InGaAs2(110) contacted by TiPt3
functional: ML-r2SCAN with HSE06 band edges
remark: this method failed a lab check
electron barrier: -0.1 eV

InGaAs2(001) contacted by Ta5Si3
functional: ML-r2SCAN with HSE06 band edges
remark: this method failed a lab check
electron barrier: 0.0 eV

ZnO(000-1) contacted by Ca
functional: ML-r2SCAN with HSE06 band edges
remark: this method failed a lab check
electron barrier: -0.2 eV

Si(110) contacted by Zr2Pd, with Ge segregated at the interface
functional: ML-r2SCAN with HSE06 band edges
remark: this method failed a lab check
electron barrier: 0.4 eV

H-terminated diamond(111) contacted by TiAl3
functional: ML-r2SCAN with HSE06 band edges
remark: this method failed a lab check
electron barrier: 4.8 eV

InAlAs2(110) contacted by HfSi2
functional: ML-r2SCAN with HSE06 band edges
remark: this method failed a lab check
electron barrier: 0.5 eV

InAlAs2(001) contacted by Ti2Pd
functional: ML-r2SCAN with HSE06 band edges
remark: this method failed a lab check
electron barrier: 0.5 eV

c-BN(001) contacted by MoIr3
functional: ML-r2SCAN with HSE06 band edges
remark: this method failed a lab check
electron barrier: 3.6 eV

GaN(0001) contacted by TaN
functional: ML-r2SCAN with HSE06 band edges
remark: this method failed a lab check
electron barrier: 0.6 eV

Pt on N-terminated diamond(110)
functional: ML-r2SCAN with HSE06 band edges
remark: this method failed a lab check
electron barrier: 2.4 eV

Zr2Si on H-terminated diamond(001)
functional: ML-r2SCAN with HSE06 band edges
remark: this method failed a lab check
electron barrier: 4.4 eV

F-terminated diamond(110) contacted by YPt2
functional: ML-r2SCAN with HSE06 band edges
remark: this method failed a lab check
electron barrier: 0.7 eV

Si(111) contacted by Lu
functional: ML-r2SCAN with HSE06 band edges
remark: this method failed a lab check
electron barrier: 0.2 eV

ScAu on AlP(110)
functional: ML-r2SCAN with HSE06 band edges
remark: this method failed a lab check
electron barrier: 0.5 eV

Si(110) contacted by LaGa2, with Se segregated at the interface
functional: ML-r2SCAN with HSE06 band edges
remark: this method failed a lab check
electron barrier: 0.4 eV

O-terminated diamond(001) contacted by NbB2
functional: ML-r2SCAN with HSE06 band edges
remark: this method failed a lab check
electron barrier: 3.7 eV

AlGaN2(0001) contacted by NiP3
functional: ML-r2SCAN with HSE06 band edges
remark: this method failed a lab check
electron barrier: 1.4 eV

Si(001) contacted by Sc5Si3, with N segregated at the interface
functional: ML-r2SCAN with HSE06 band edges
remark: this method failed a lab check
electron barrier: 0.2 eV

AlGaN2(000-1) contacted by ErAu2
functional: ML-r2SCAN with HSE06 band edges
remark: this method failed a lab check; 4f levels left out
electron barrier: 2.0 eV

N-terminated diamond(110) contacted by NiB
functional: ML-r2SCAN with HSE06 band edges
remark: this method failed a lab check
electron barrier: 2.4 eV

PdCoO2 on SiGe(110)
functional: ML-r2SCAN with HSE06 band edges
remark: this method failed a lab check
electron barrier: 0.4 eV

GaN(10-10) contacted by Au5Sn
functional: ML-r2SCAN with HSE06 band edges
remark: this method failed a lab check
electron barrier: 1.0 eV

AlN(10-10) contacted by ScB2
functional: ML-r2SCAN with HSE06 band edges
remark: this method failed a lab check
electron barrier: 2.6 eV

AlN(10-10) contacted by YAu
functional: ML-r2SCAN with HSE06 band edges
remark: this method failed a lab check
electron barrier: 2.6 eV

ScCu2Ga on H-terminated diamond(001)
functional: ML-r2SCAN with HSE06 band edges
remark: this method failed a lab check
electron barrier: 4.7 eV

CdZnTe2(001) contacted by LaZn4
functional: ML-r2SCAN with HSE06 band edges
remark: this method failed a lab check
electron barrier: 0.3 eV

GaAs(110) contacted by IrSn2
functional: ML-r2SCAN with HSE06 band edges
remark: this method failed a lab check
electron barrier: 0.8 eV

Ge(110) contacted by ZrMo2
functional: ML-r2SCAN with HSE06 band edges
remark: this method failed a lab check
electron barrier: 0.5 eV

AlGaN2(0001) contacted by Er3Si5
functional: ML-r2SCAN with HSE06 band edges
remark: this method failed a lab check; 4f levels left out
electron barrier: 1.5 eV

AlAs(110) contacted by TiC
functional: ML-r2SCAN with HSE06 band edges
remark: this method failed a lab check
electron barrier: 0.6 eV

Ga2AsP(001) contacted by ScCo
functional: ML-r2SCAN with HSE06 band edges
remark: this method failed a lab check
electron barrier: 0.7 eV

ErSi on H-terminated diamond(001)
functional: ML-r2SCAN with HSE06 band edges
remark: this method failed a lab check; 4f levels left out
electron barrier: 3.9 eV